Estimated by a model fitted to DFT

a hexagonal Pt₂Ge (101̄0)/trigonal Ti₆O (101̄0) junction was studied in estimated r2SCAN+rVV10, where its work of separation equals 5.2 J/m^2. a hexagonal Sc₅Si₃ (0001)/cubic Pd (110) junction was studied in estimated r2SCAN+rVV10, where its work of separation equals 5.1 J/m^2. an orthorhombic Cu₂MgSiS₄ (010)/monoclinic TaON (111) junction was studied in estimated r2SCAN+rVV10, where its work of separation equals 0.9 J/m^2. a monoclinic TaTe₂ (201̄)/cubic Ir (110) junction was studied in estimated r2SCAN+rVV10, where its work of separation equals 1.8 J/m^2. Within estimated r2SCAN+rVV10, La (111)/Sc-terminated ScB₂ (112̄1) (remark: this method has passed no lab check, and failed one on pairs that react) is found to have a work of separation of 2 J/m^2. Within estimated r2SCAN+rVV10, an orthorhombic InS (010)/cubic CsF (110) junction is found to have a work of separation of 0.2 J/m^2. Pnma NiSi(001) on P6/mmm NbB2(10-11) was studied in estimated r2SCAN+rVV10, where its work of separation equals 2.7 J/m^2. Within estimated r2SCAN+rVV10, F-43m ZnS(110) on I-42d AgInTe2(110) is found to have a work of separation of 0.3 J/m^2. Within estimated r2SCAN+rVV10, a hexagonal CaIn₂P₂ (101̄0)/cubic CuI (110) junction is found to have a work of separation of 0.4 J/m^2. Within estimated r2SCAN+rVV10, a cubic YPt₂ (111)/cubic Li₂O (111) junction (remark: this method failed a lab check: work of separation) is found to have a work of separation of 1.7 J/m^2. Within estimated r2SCAN+rVV10, Li (110)/CoSi₂ (110) (remark: this method has passed no lab check, and failed one on pairs that react) is found to have a work of separation of 2.3 J/m^2. Within estimated r2SCAN+rVV10, Re(0001) on SnO2-ended BaSnO3(001) (cubic perovskite structure) (remark: this method failed a lab check: a work of adhesion's change between two substrates) is found to have a work of separation of 2.3 J/m^2. a rhombohedral Ni₃Se₂ (101̄1)/triclinic Nb₂Se₉ (001) junction was studied in estimated r2SCAN+rVV10 (remark: this method failed a lab check: work of separation), where its work of separation equals 0.7 J/m^2. Within estimated r2SCAN+rVV10, a cubic Na (100)/orthorhombic Ti₆Ge₅ (010) junction is found to have a work of separation of 1.1 J/m^2. Within estimated r2SCAN+rVV10, Im-3m W(100) on I4/mmm La2O2Te(101) (remark: this method failed a lab check: work of separation) is found to have a work of separation of 1.4 J/m^2. a tetragonal YSi₂ (001)/cubic Co₂MnGe (110) junction was studied in estimated r2SCAN+rVV10, where its work of separation equals 3.3 J/m^2.